Estimated by a model fitted to DFT

| compound | theory | work of separation [J/m²] |
|---|---|---|
| CoPt(101) (P4/mmm)/W2C(010) (Pbcn) interface | surrogate r²SCAN+rVV10 | 4.8 |
| Pm-3m Pd3Sn(110) on I41/amd YSi2(103) | surrogate r²SCAN+rVV10 | 3.17 |
| TaMoN(001) (P4/nmm)/Ti8C5(01-12) (R-3m) interface | surrogate r²SCAN+rVV10 | 4.22 |
| WP2(010) (Cmc21)/V3Si(100) (Pm-3n) interface | surrogate r²SCAN+rVV10 | 3.66 |